Estimates only: a machine-learned model predicted what each named method would give, and no value below is a calculation or measurement. Some random noise has been added.

Method: ML-DFT-r2SCAN; property: solute segregation energy (energy with the dopant at its preferred interface site less that with it in the semiconductor); structure: an interface between NiGe and Si(110) containing an interstitial Ag atom (remark: an idealized interface); value: -1.89 eV.
ML-DFT-HSE06 puts the total cluster binding energy for the vacancy-centred AsP3V cluster in Ge (remark: all defects neutral) at 5.8 eV.
ML-DFT-r2SCAN puts the solute segregation energy (energy with the dopant at its preferred interface site less that with it in the semiconductor) for a single Cu interstitial at the junction of a-La0.8Si0.2O1.6 and Si(100) (remark: an idealized interface; a learned potential made the glass) at -0.1 eV.
For an interstitial B atom attached to a complex of one vacancy and three N on adjoining lattice sites in diamond cubic Si (Fd-3m) (remark: all defects neutral), the ML-DFT-HSE06 interstitial trapping energy is about 2.8 eV.
Here the binding energy of the complex (energy cost of separating the pair) for neutral defects for C on O's site next to interstitial Ag in α-Al2O3 (R-3c) is given by ML-DFT-HSE06 as 5.2 eV.
Using ML-DFT-r2SCAN, we find that the impurity-modified work of separation for the interface between Bi(0001) and N-terminated TaN(10-12) (tungsten carbide type) containing an amount of Zr equivalent to 2.00 ML (remark: not checked against measurements) is 1.8 J/m^2.
In the case of hydrogen at the antimony position adjacent to an interstitial oxygen atom in zinc-blende gallium antimonide, the binding energy (positive if they attract) (between neutral defects) from ML-DFT-HSE06 is 2.1 eV.
The interstitial trapping energy for the complex formed when the Au_i defect joins a monovacancy with four In substituted in its first shell in diamond-cubic germanium (Fd-3m, No. 227) (remark: all defects neutral), according to ML-DFT-HSE06, is 2.7 eV.
The ML-r2SCAN+rVV10 value of the separation energy per unit area (after relaxation, impurity kept on the side that minimizes the energy) for a layer of Pb(111) on a substrate of Zr-terminated 211 MAX-type Zr2SnC(0001) with 4.4 atoms/nm² of Ti sandwiched between them (remark: this method has passed no lab check, and failed one on pairs that react) is 3.0 J/m^2.
System: a complex of a N-on-Te substitution and an interstitial Mn atom in zinc-blende CdTe; functional: ML-DFT-HSE06; binding energy Eb (neutral pair from neutral constituents, positive = bound): 3.49 eV.
Using ML-DFT-HSE06, we find that the association energy for neutral pair from neutral constituents (isolated defects minus complex) for a substitutional Re atom paired with a substitutional Ag atom in elemental silicon-I is 0.5 eV.
The ML-DFT-r2SCAN prediction for the interfacial segregation energy (energy at the preferred interface site, taking the semiconductor interior as zero) of an extra Na atom between lattice sites where Mo2B (relaxed from COD 1511240) meets Si(100) (remark: an idealized interface) is -1.6 eV.
The table lists the ML-DFT-r2SCAN interfacial segregation energy for substitutional Te at the plane of contact between a-SiO2 and Si(100) (remark: an idealized interface; a learned potential made the glass) as -1.08 eV.
Going by ML-DFT-r2SCAN, the segregation energy (dopant energy at the best interface site minus that inside the semiconductor) for W at an interstitial site at the interface of Ge(111) with an overlayer of Na (remark: an idealized interface) should be about -1.7 eV.
The predicted work of separation for the Nb(110)-on-SrO-terminated cubic perovskite-type SrTiO3(001) interface carrying 10.5 atoms of B per square nanometre (remark: not checked against measurements), using ML-DFT-r2SCAN, is about 1.7 J/m^2.
